A fitted model's guesses for known or invented materials

ML-DFT-r2SCAN run on KTaP2 (C2/c), (010) surface finished: γ_surf = 0.2 J/m^2
ML-DFT-r2SCAN run on IrPdB (#43), (0 1 0) slab finished: γ_surf = 2.1 J/m^2
ML-DFT-r2SCAN run on Ca6Ti5VN12 (Pmm2), (010) surface finished: γ_surf = 1.2 J/m^2
ML-DFT-r2SCAN run on CeRhGe (Pnma), (101) surface finished: γ_surf = 1.0 J/m^2
ML-DFT-r2SCAN run on LaAu3Te3 (#148), (0001) slab finished: γ_surf = 0.2 J/m^2
ML-DFT-r2SCAN run on Cu2MnSnTe4 (#82), (2 1 1) slab finished: γ_surf = 0.4 J/m^2
ML-DFT-r2SCAN run on NbMoO4 (Pmmn), (010) surface finished: γ_surf = 1.0 J/m^2
ML-DFT-r2SCAN run on Mg8CuIn2 (Immm), (001) surface finished: γ_surf = 0.7 J/m^2